ML-r2SCAN meta-GGA predicts that melt-quenched amorphous Zr43Ni26P31 (at.%) (remark: a learned potential made the glass; the modulus is about 15% above a fully relaxed glass's) has a Young's modulus of 141 GPa.
ML-r²SCAN+rVV10 predicts that glassy La0.84Si0.16O1.189N0.261 (remark: a learned potential made the glass) has a Young's modulus of 78 GPa.
ML-r²SCAN+rVV10 predicts that glassy La0.84Sr0.09Mg0.07O1.296N0.083 (remark: a learned potential made the glass) has a Young's modulus of 73 GPa.
ML-r²SCAN+rVV10 gives amorphous Ta66Hf21Al13 oxide (remark: a learned potential made the glass) a Young's modulus of 103 GPa.